Surrogate-model predictions for possibly hypothetical materials (not simulated directly).

We ran ML-r2SCAN, quasi-harmonic to first order on BaSc2O6 (P-31m) and found that its mean linear thermal expansion coefficient at room temperature from r2SCAN is 7.6 ppm/K.

When ScAl<sub>2</sub>InO<sub>6</sub> (P2<sub>1</sub>2<sub>1</sub>2) is calculated with ML-r2SCAN, quasi-harmonic to first order, the mean linear thermal expansion coefficient at room temperature from r2SCAN is 6.3 ppm/K.